Surrogate-model predictions

formula  space group  case  functional  remark  result
zinc-blende aluminum arsenide  -  Mg at the Al position next to a vacancy on the As sublattice  ML-estimated HSE06  shallow levels aren't counted  (0/1-) acceptor level below the conduction band 0.48 eV
monoclinic gallium oxide  -  Cu at the Ga position next to Ti at the Ga position  ML-estimated HSE06  shallow levels aren't counted  (1+/0) donor level below the conduction band 2.86 eV
beta-silicon nitride  -  Hf at the Si position next to a Li interstitial defect  surrogate HSE06  shallow levels aren't counted  (1-/2-) double acceptor level below the conduction band 0.23 eV
zinc-blende ZnSe  -  C at the Se position next to Nb at the Zn position  ML-predicted HSE06  shallow levels aren't counted  (1+/0) donor level below the conduction band 2.24 eV
zinc-blende gallium phosphide  F-43m, #216  Re at the Ga position next to Se at the P position  estimated HSE06  shallow levels aren't counted  (2+/1+) double donor level below the conduction band 1.84 eV
zincite (zinc oxide)  -  Al at the Zn position next to a Mn interstitial defect  estimated HSE06  shallow levels aren't counted  (4+/3+) transition level below the conduction band 2.35 eV
monoclinic ZrO2  P21/c  vacancy of Zr next to a vacancy of Zr  estimated HSE06  shallow levels aren't counted  (1-/2-) double acceptor level below the conduction band 3.42 eV
2H-tungsten diselenide  -  Mg at the W position next to Mo at the W position  ML-HSE06  shallow levels aren't counted  (2-/3-) triple acceptor level below the conduction band 0.36 eV
zinc-blende gallium arsenide  F-43m, #216  As on the Ga site next to Cd at the Ga position  ML-HSE06  shallow levels aren't counted  (0/1-) acceptor level below the conduction band 0.25 eV
α-gallium nitride  -  As at the Ga position next to S at the N position  ML-HSE06  shallow levels aren't counted  (3+/1+) transition level below the conduction band 1.62 eV
cubic yttrium oxide  Ia-3, #206  Cd at the Y position next to Ga at the Y position  ML-predicted HSE06  shallow levels aren't counted  (1+/0) donor level below the conduction band 4.71 eV
hafnon (hafnium silicate)  -  oxygen–silicon divacancy  estimated HSE06  shallow levels aren't counted  (2-/3-) triple acceptor level below the conduction band 1.75 eV
α-quartz silica  -  Li at the Si position next to N at the O position  surrogate HSE06  shallow levels aren't counted  (2+/1+) double donor level below the conduction band 6.17 eV
diamond cubic silicon  -  substitutional C impurity next to a substitutional Pd impurity  surrogate HSE06  shallow levels aren't counted  (0/1-) acceptor level below the conduction band 0.19 eV
ZB indium phosphide  -  Ga at the In position next to a vacancy on the P sublattice  surrogate HSE06  shallow levels aren't counted  (1+/1-) transition level below the conduction band 0.16 eV
CuAu-I ordered InGaAs2  P-4m2  C on In's site next to Sn on In's site, an ordered alloy  surrogate HSE06  shallow levels aren't counted  (1+/0) donor level below the conduction band 0.03 eV